Task: estimate the ML-r2SCAN+U, without spin-orbit coupling, averaged at 300 K, over all directions result for BaCuO2 (space group C2/m, #12).
Answer: ⟨m_h*⟩ 3.24 m₀

Task: estimate the ML-r2SCAN+rVV10 result for In2Te5 (space group C2/m, #12) (T = 300 K).
Answer: lattice contribution to thermal conductivity in the isotopically pure limit 1.89 W/mK

Task: estimate the ML-r2SCAN+rVV10, averaged at 300 K result for TlGeWCl7 (space group Pmn2_1, #31).
Answer: ⟨m_h*⟩ 2.79 m₀

Task: estimate the ML-r2SCAN+rVV10 result for melt-quenched amorphous (Ti0.67Zr0.33)O2 (remark: a learned potential made the glass).
Answer: formation energy per atom (E_form) -3.43 eV atom⁻¹

Task: estimate the ML-HSE06+SOC result for an AlSb0.8125As0.1875/Hg0.125Zn0.125Cd0.3125Mg0.4375Se heterostructure, (001) orientation, at the in-plane lattice constant of InAs0.375P0.625 (remark: this method failed a lab check).
Answer: conduction band step from AlAs0.1875Sb0.8125 to Hg0.125Zn0.125Cd0.3125Mg0.4375Se -0.84 eV

Q: What does ML-HSE06 hybrid DFT give for Ge3AsPO9 (space group P6_3/m, #176)?
A: The predicted bandgap is 5.37 eV.

Q: What does ML-r2SCAN meta-GGA give for Zn4Ba3O10 (space group Cmm2)?
A: The predicted bandgap is 2.17 eV.

Task: estimate the ML-r2SCAN meta-GGA result for Pt with Cr in solid solution (800 K).
Answer: ΔG_seg (bulk → GB) 0.08 eV

Task: estimate the ML-r2SCAN+rVV10 with HSE06 band edges result for Pm-3m Sc3InN (110) on P3_221 SiO2 (10-10) (remark: this method failed a lab check).
Answer: n-SBH 2.58 eV

Q: What does ML-r2SCAN meta-GGA give for Bi9At2IO12 (space group P4/mmm, #123)?
A: The shear modulus is 24.2 GPa.

Task: estimate the ML-r2SCAN meta-GGA result for the (0001) surface of CuBe4 (space group R-3m).
Answer: workfunction 5.03 eV

Task: estimate the ML-r2SCAN meta-GGA result for a film of TaZr on SiO2 (remark: a learned potential made the glass).
Answer: unrelaxed W_sep 2.91 J/m^2

Task: estimate the ML-r2SCAN+rVV10 result for Cs3K2AgAs2 (space group R-3m, #166).
Answer: hole effective mass 1.75 m₀

Task: estimate the ML-r2SCAN meta-GGA result for LiZnAlF6 (space group P21/c).
Answer: heat of formation -3.32 eV atom⁻¹

Q: What does ML-r2SCAN meta-GGA give for AgPt5Ga (space group P4/mmm)?
A: The predicted bandgap is 0.00 eV.

Task: estimate the ML-DFT (PBEsol) result for the (122) surface of Ta2CuSi (space group Amm2).
Answer: workfunction 4.61 eV

Q: What does ML-DD-RSH-CAM give for a H_i center in NaAu(IO3)4 (space group P1, #1) (remark: further charges may be stable)?
A: The ε(0/1-) − E_v is 3.95 eV.

Task: estimate the ML-r2SCAN+rVV10 result for Bi2InO2S2Cl (space group I4mm, #107).
Answer: bulk modulus 73 GPa

Q: What does ML-r2SCAN, quasi-harmonic to first order give for Ni2Se3 (space group P-31c, #163)?
A: The r2SCAN-calculated average linear thermal expansivity at T = 300 K is 13.4 ppm/°C.

Q: What does ML-r2SCAN+rVV10 give for In3SnTeI8Cl (space group P4bm)?
A: The CBM effective mass is 0.78 m₀.

Task: estimate the ML-r2SCAN+rVV10 result for a (01-12)-oriented surface of Ca3Pm3TlInN2 (space group R-3m, #166).
Answer: surface formation energy 1.14 J/m^2

Q: What does ML-r2SCAN+rVV10 give for melt-quenched amorphous Si-doped Ga2O3 (7 cation % Si) (remark: a learned potential made the glass)?
A: The formation energy per atom (E_form) is -2.08 eV atom⁻¹.

Q: What does ML-r2SCAN+rVV10 give for Sr6CaLaBi5 (space group Cm, #8)?
A: The predicted bandgap is 0.36 eV.

Task: estimate the ML-r2SCAN with HSE06 band edges result for a Br_O center in Ba5Pt2O9 (space group P321, #150) (remark: further charges may be stable).
Answer: ε(0/1-) − E_v 1.88 eV

Task: estimate the ML-r2SCAN+rVV10 result for the CuZn (110)–1L-Bi2Te3 interface.
Answer: unrelaxed work of adhesion 0.79 J/m^2

Task: estimate the ML-r2SCAN meta-GGA result for LaPd6Ge4 (space group P-6m2, #187).
Answer: shear modulus 42.5 GPa

Task: estimate the ML-r2SCAN+rVV10 result for Na2Se3 (space group Aea2, #41).
Answer: predicted bandgap 0.72 eV

Q: What does ML-r2SCAN meta-GGA give for a (-112)-oriented surface of ordered Cd1.5Hg1.5MoO6 (space group P-1, #2)?
A: The surface formation energy is 0.46 J/m^2.

Task: estimate the ML-r2SCAN+rVV10 with HSE06 band edges result for P4/nmm ZrS (001) on R-3m CuAlO2 (01-12) (remark: this method failed a lab check).
Answer: n-SBH 1.14 eV

Task: estimate the ML-r2SCAN+rVV10 result for CaGd2Po4 (space group P2/m, #10).
Answer: shear modulus 20.3 GPa

Q: What does ML-r2SCAN+rVV10 give for a V_Be[0] center in Ag2BeSnTe4 (space group I-42m, #121) (μ_Be at the Be-rich limit)?
A: The E_f is 1.26 eV.

Q: What does ML-r2SCAN+rVV10 give for Cd(0001) on Ta2Si(112) (CuAl2 structure) (remark: this method failed a lab check)?
A: The work of separation W_sep is 2.15 J/m^2.